Surrogate-model predictions

the Co2B(101)/NaF(100) interface was studied in ML-r2SCAN+rVV10 (remark: this method failed a lab check: work of separation), where its work of separation W_sep equals 0.79 J m⁻². the ZrSi(001)/PrMg(100) interface was studied in ML-r2SCAN+rVV10, where its work of separation W_sep equals 2.04 J m⁻². Cmcm SrSn(111) on Fd-3m LaRu2(110) was studied in ML-r2SCAN+rVV10, where its work of separation W_sep equals 1.98 J m⁻². Pt(111)/B-terminated aluminium diboride-structured VB2(0001) was studied in ML-r2SCAN+rVV10 (remark: this method has passed no lab check, and failed one on pairs that react), where its work of separation W_sep equals 3.75 J m⁻². the AlB2-type YSi2(11-20)/Ni3N(11-21) interface was studied in ML-r2SCAN+rVV10, where its work of separation W_sep equals 3.33 J m⁻². the Sc2C(0001)/Ag2SO4(001) interface was studied in ML-r2SCAN+rVV10 (remark: this method failed a lab check: work of separation), where its work of separation W_sep equals 2.97 J m⁻². Within ML-r2SCAN+rVV10, the V2AlC(0001)/SrMg(100) interface is found to have a work of separation W_sep of 2.43 J m⁻². Within ML-r2SCAN+rVV10, the AcH2(111)/Bi2Ir2O7(111) interface is found to have a work of separation W_sep of 3.81 J m⁻². I4/mcm Mo5Si3(100) on P63/mmc Cr2AlC(0001) was studied in ML-r2SCAN+rVV10, where its work of separation W_sep equals 5.05 J m⁻². Within ML-r2SCAN+rVV10, I-42d CdSnP2(110) on I-42d ZnSnP2(110) is found to have a work of separation W_sep of 1.74 J m⁻². Within ML-r2SCAN+rVV10, the fcc Co(100)/monoclinic HfZrO4(001) [ferroelectric hafnia (100)] interface (remark: this method failed a lab check: work of separation) is found to have a work of separation W_sep of 1.89 J m⁻². P63/mmc ZrNi3(0001) on Fd-3m LaNi2(111) was studied in ML-r2SCAN+rVV10, where its work of separation W_sep equals 3.43 J m⁻². the Pt2Si3(0001)/BaCu4S3(010) interface was studied in ML-r2SCAN+rVV10 (remark: this method failed a lab check: work of separation), where its work of separation W_sep equals 1.06 J m⁻². Within ML-r2SCAN+rVV10, the TaN(10-11) (P-6m2)/ScSe(100) interface is found to have a work of separation W_sep of 2.51 J m⁻². Within ML-r2SCAN+rVV10, the Cr2AlC(0001)/PdCu3(110) interface is found to have a work of separation W_sep of 4 J m⁻². Within ML-r2SCAN+rVV10, the Nb5B6(010)/MgF2(110) interface (remark: this method failed a lab check: work of separation) is found to have a work of separation W_sep of 0.96 J m⁻². F-43m ZnSe(110) on Pmc21 AlInN2(100) [wurtzite (11-20)] was studied in ML-r2SCAN+rVV10, where its work of separation W_sep equals 1 J m⁻². Within ML-r2SCAN+rVV10, the LaZn5(0001)/TiB2(0001) interface is found to have a work of separation W_sep of 4.54 J m⁻². the CoSn(0001)/ScAl3(111) interface was studied in ML-r2SCAN+rVV10, where its work of separation W_sep equals 3.19 J m⁻². Within ML-r2SCAN+rVV10, R3m InSe(0001) on R-3m Ba3Nb2O8(0001) is found to have a work of separation W_sep of 0.24 J m⁻². Within ML-r2SCAN+rVV10, the Ag(111)/Sb2AsS2(20-1) interface (remark: this method failed a lab check: work of separation) is found to have a work of separation W_sep of 0.86 J m⁻². Within ML-r2SCAN+rVV10, the MgB2(10-10)/Nb3B4(001) interface is found to have a work of separation W_sep of 5.12 J m⁻². Pm-3m PbTiO3(110) on P63/mmc LiO(0001) was studied in ML-r2SCAN+rVV10, where its work of separation W_sep equals 1.05 J m⁻². the TmNiSb(110)/PtS2(0001) interface was studied in ML-r2SCAN+rVV10, where its work of separation W_sep equals 1.37 J m⁻².